Estimates from a network trained on simulations for materials that may not exist.

## Pr₄BrN₂Cl₄F (Ibam)
ML-r²SCAN+rVV10 results
mh*: 3.6 m_e

## C₁₈H₆Ca₃O₁₂ (Cm)
ML-r²SCAN+rVV10 results
mh*: 6.6 m_e

## SiBCNH3Cl5 (P21/m)
ML-r²SCAN+rVV10 results
mh*: 6.4 m_e

## ZnBeGe₂N₄ (I-4)
ML-r2SCAN results
mh*: 1.01 m_e

## lutetium osmium oxide LuOsO₄ (I4₁/a)
ML-r2SCAN results
mh*: 4.3 m_e

## sodium iron gallium oxide NaFeGa₄O₈ (Cm)
ML-r²SCAN+U results
mh*: 6.1 m_e

## potassium barium gallium fluoride KBa₂Ga₂F₁₁ (P31m)
ML-r2SCAN results
mh*: 16.1 m_e

## Sr2LaBiO6 (P21/c)
ML-r²SCAN+rVV10 results
mh*: 3.8 m_e

## BaTi2Zn2CoO8 (Pnma)
ML-HSE06 results
mh*: 7.2 m_e

## Fe₄(AsO₄)₃(OH)₃ (C2/c)
ML-r²SCAN+U results
mh*: 6.5 m_e

## Sr₆Ge₂Te₃SF₁₂ (P1)
ML-r²SCAN+rVV10 results
mh*: 1.26 m_e

## CaGeF₆ (R-3)
ML-r2SCAN results
mh*: 17.3 m_e

## Fr4RuO5 (I4)
ML-r2SCAN results
mh*: 15.8 m_e

## C2H7O8As2Se (P-1)
ML-r²SCAN+rVV10 results
mh*: 6.4 m_e

## Li₃ScTl₂Br₂F₆ (P-1)
ML-r²SCAN+rVV10 results
mh*: 1.58 m_e

## Sr3GeS5 (P-3m1)
ML-r²SCAN+rVV10 results
mh*: 1.16 m_e

## MgNiFeRuO₆ (Pm)
ML-r²SCAN+U results
mh*: 3.8 m_e

## silver cadmium oxide Ag₁₄Cd₂O₉ (P-3)
ML-r2SCAN results
mh*: 2.44 m_e

## intermetallic Ba₃PdBi₂ (Pnma)
ML-r²SCAN+rVV10 results
mh*: 0.57 m_e

## KLiCe2Se4 (Cmcm)
ML-r²SCAN+rVV10 results
mh*: 31.9 m_e

## strontium cadmium mercury fluoride SrCd₄HgF₁₂ (Pnnm)
ML-r²SCAN+U results
mh*: 6.2 m_e

## ytterbium fluoride YbF₃ (P-3c1)
ML-r2SCAN results
mh*: 14.2 m_e

## TmHf₂TaGe₂O₁₂ (P-1)
ML-r2SCAN results
mh*: 4.8 m_e

## K₂TcOCl₅ (Pnma)
ML-r²SCAN+rVV10 results
mh*: 10.2 m_e